Ti4NiIn (P4/mmm, tetragonal), (201) slab / ML-RPBE / H adsorption energy (RPBE): -0.96 eV
Y3OsP4 (Pm, monoclinic), (011) slab / ML-RPBE / energy of adsorption of OH (GGA-RPBE): -1.26 eV
PdAsTe4 (P2/m, monoclinic), (112) slab / ML-RPBE / H adsorption energy (RPBE): 0.27 eV
ScAlZnSiGe (P-3m1, trigonal), (11-20) slab / ML-DFT-r2SCAN / DFT-r2SCAN adsorption energy of atomic hydrogen: -0.36 eV
YSr11Rh (C2/m, monoclinic), (101) slab / an ML model of the study of adsorption in HSE06+D4 (starting from r2SCAN's structures) / ΔE_ads(OH) at the HSE06-D4 level: -2.51 eV
ScMn6Ge6 (P2, monoclinic), (101) slab / ML-RPBE / O adsorption energy (RPBE): -0.81 eV
Pd3S4 (Fd-3m, cubic), (211) slab / an ML model of the study of adsorption in HSE06 (starting from r2SCAN+rVV10's structures) / ΔE_H* (HSE06): -0.41 eV
Nb5Mo4 (I4/mmm, tetragonal), (101) slab / an ML model of the study of adsorption in HSE06 (starting from r2SCAN's structures) / ΔE_H* (HSE06): -1.01 eV